Neural-network predictions for real and hypothetical materials (not simulated directly).

Within ML-r2SCAN, Yb2MgZn2Si3Ir2 (R-3m) is found to have an Im ε$_{inter}$ at ħω = 1.25 eV of 23.4.
Within ML-r2SCAN, cubic In$_{8}$Sn$_{2}$Pd$_{6}$Au$_{7}$ (Pm-3m, #221) is found to have an Im ε$_{inter}$ at ħω = 1.25 eV of 23.7.
tetragonal YZr$_{2}$NiRu$_{4}$ (P4/mmm, #123) was studied in ML-r2SCAN, where its Im ε$_{inter}$ at ħω = 1.25 eV equals 32.1.
tetragonal Y$_{2}$Rh$_{3}$AuGa$_{4}$ (P-4m2, #115) was studied in ML-r2SCAN, where its Im ε$_{inter}$ at ħω = 1.25 eV equals 24.5.
orthorhombic Cu$_{3}$Sb$_{2}$Te$_{3}$ (Pmmn, #59) was studied in ML-r2SCAN+rVV10, where its Im ε$_{inter}$ at ħω = 1.25 eV equals 25.2.
Within ML-r2SCAN, Ti4Cu8Al3Sb (Pm-3m) is found to have an Im ε$_{inter}$ at ħω = 1.25 eV of 24.4.
Within ML-r2SCAN, tetragonal La$_{2}$MnIn$_{2}$Co$_{9}$Ni$_{4}$ (I4/mmm, #139) is found to have an Im ε$_{inter}$ at ħω = 1.25 eV of 34.8.
Within ML-r2SCAN, cubic Zr$_{3}$Zn (Pm-3n, #223) is found to have an Im ε$_{inter}$ at ħω = 1.25 eV of 46.1.